Approximate values: calculated results with some random noise added.

Here the ideal work of separation for I4/mmm Ba2ZrS4(001) on R-3m Bi2Se3(0001) is given by approximate r2SCAN+rVV10 as about 0.45 J/m2.
Result for niobium nitride (100) [Fm3̄m] grown on lithium fluoride (100) [Fm3̄m] (remark: this method failed a lab check: work of separation), approximate r2SCAN+rVV10 level, ideal work of separation: 0.9 J/m2.
Approximate r2SCAN+rVV10 puts the ideal work of separation for R-3m RbHoS2(0001) on R-3 CrGeTe3(0001) at 0.7 J/m2.
Next is strontium peroxide (001) [I4/mmm] grown on silver hexafluorotantalate (001) [P4₂/mcm], where approximate r2SCAN+rVV10 puts the ideal work of separation at 0.08 J/m2.
For Zr₃AlN (010) [Cmcm] grown on magnesium diboride (101̄0) [P6/mmm], approximate r2SCAN+rVV10 gives the ideal work of separation as 5.51 J/m2.
For SrP (101̄0) [P6̄2m] grown on Rb₂HgO₂ (001) [I4/mmm], we find the approximate r2SCAN+rVV10 ideal work of separation to be 0.3 J/m2.
Approximate r2SCAN+rVV10 predicts the ideal work of separation for the indium (101)–spinel-type zinc gallate (001) interface (remark: this method failed a lab check: a work of adhesion's change between two substrates) to be 1.60 J/m2.
With exchange and correlation described by approximate r2SCAN+rVV10, the ideal work of separation for gold (111) [Fm3̄m] grown on Si₂CN₄ (100) [Aea2] (remark: this method failed a lab check: work of separation) is 0.6 J/m2.
Entry for the copper (001)–rock salt-type zirconium carbide (001) interface: approximate r2SCAN+rVV10 ideal work of separation = about 2.7 J/m2.
For reference, the approximate r2SCAN+rVV10 ideal work of separation for Tl(0001) on Ta2C(01−11) (anti-CdI2 structure) is about 2.03 J/m2.
In this work, the ideal work of separation for BaHfN₂ (001) [P4/nmm] grown on indium antimonide (100) [F4̄3m] at the approximate r2SCAN+rVV10 level is 1.71 J/m2.
Approximate r2SCAN+rVV10 ideal work of separation for the platinum (001)–tantalum nitride (101̄0) (tungsten carbide type) interface (remark: this method failed its lab check): 2.44 J/m2.
The ideal work of separation obtained with approximate r2SCAN+rVV10 for I4/mmm SrO2(001) on Immm LiC(011) is 1.48 J/m2.
Density functional theory with approximate r2SCAN+rVV10 puts the ideal work of separation for P-6m2 MoP(10-11) on Pmn21 Cu2CdSiSe4(110) (remark: this method failed a lab check: work of separation) at about 1.01 J/m2.
Property: ideal work of separation; system: gallium oxide (011̄2) [R3̄c] grown on K₂HgO₂ (101) [I4/mmm]; approximate r2SCAN+rVV10 value: 0.9 J/m2.
Evaluating the ideal work of separation for zirconium germanate (001) [I4₁/a] grown on SrIn₂P₂ (0001) [P6₃/mmc] with approximate r2SCAN+rVV10 gives 1.01 J/m2.
